Machine-learning estimates, not calculations

alpha-quartz O2Si (#154), substitutional P impurity at the Si site neighboring N in an interstitial position by ML-estimated DFT-HSE06 (remark: shallow levels aren't counted) => transition level below conduction band (0/-2) 0.84 eV
HfZrO4 (Pc), Ti on Hf's site next to Zn on Zr's site, an ordered alloy by ML-predicted DFT-HSE06 (remark: shallow levels aren't counted) => transition level below conduction band (-1/-2) 4.34 eV
rutile O2Ti (#136), substitutional Sn impurity at the Ti site neighboring an O vacancy by ML-DFT-HSE06 (remark: shallow levels aren't counted) => transition level below conduction band (+2/+1) 0.38 eV
beta-Ga2O3 (C2/m), Si on O's site next to interstitial Cu by estimated DFT-HSE06 (remark: shallow levels aren't counted) => transition level below conduction band (+1/0) 1.15 eV
m-O2Zr, substitutional W impurity at the Zr site neighboring Li in an interstitial position by estimated DFT-HSE06 (remark: shallow levels aren't counted) => transition level below conduction band (+3/+2) 2.39 eV
cubic O3Y2 (#206), substitutional Ca impurity at the Y site neighboring F in an interstitial position by surrogate DFT-HSE06 (remark: shallow levels aren't counted) => transition level below conduction band (0/-1) 4.38 eV
alpha-Al2O3 (R-3c), Mg on Al's site next to interstitial K by ML-estimated DFT-HSE06 (remark: shallow levels aren't counted) => transition level below conduction band (0/-2) 0.06 eV
Si, substitutional Se neighboring H in an interstitial position by ML-predicted DFT-HSE06 (remark: shallow levels aren't counted) => transition level below conduction band (+1/0) 0.1 eV